To the reader: each result here is what a machine-learned model estimates the named functional would give, not a calculation or measurement. Some random noise has been added.

What does estimated DFT-HSE06 give for the pair binding energy (neutral pair from neutral constituents, energy cost of separating the pair) of an O vacancy defect paired with an interstitial vanadium atom in zinc(II) oxide? 0.7 eV.
Estimated pairing energy (neutral defects, energy cost of separating the pair) for a phosphorus–manganese defect pair (P_C–Mnᵢ) in 4H-SiC (estimated DFT-HSE06): 1.1 eV.
The estimated r2SCAN+rVV10 prediction for the relaxed separation work (lower of the values for leaving the impurity on the film or on the substrate) of TiN (001)/TaN (001) (rock salt structure) with O at 13.0 atoms per nm² between film and substrate (remark: this method has passed no lab check, and failed one on pairs that react) is 1.9 J m⁻².
In estimated DFT-HSE06, the E_bind (energy cost of separating the pair) for neutral pair from neutral constituents associated with a complex of the Cr interstitial and substitutional Zr on the Ga site in GaN is 0.57 eV.
Property: pair binding energy (neutral defects, energy cost of separating the pair); system: the Hf-B pair (HfSi–BSi) in diamond cubic silicon (No. 227); estimated DFT-HSE06 value: about 0.9 eV.
Applied to a vacancy of N next to Bi on Al's site in wurtzite AlN (P63mc), estimated DFT-HSE06 gives the Eb for neutral defects (positive = bound) as 3.0 eV.
For the binding energy of the added interstitial of Pt at an interstitial site trapped by a vacant site bordered by one Te in substitutional positions in α-Ge (remark: all defects neutral), estimated DFT-HSE06 yields 3.5 eV.
With estimated DFT-HSE06, the binding energy of the complex (neutral defects, > 0 is attractive) for the W_i-Mn_Sn associate in cassiterite (tin dioxide) is about 4.9 eV.
With exchange and correlation described by estimated DFT-r2SCAN, the segregation energy per dopant atom for a single Ti interstitial where Pb meets SiGe (110) (remark: an idealized interface) is -1.5 eV.
